Machine-learning estimates for materials that may not exist:

ML-r²SCAN+rVV10 with HSE06 band edges run on Fm-3m Ag(100) on I-42d CuAlS2(110) (remark: this method failed a lab check) finished: electron Schottky barrier = 1.73 eV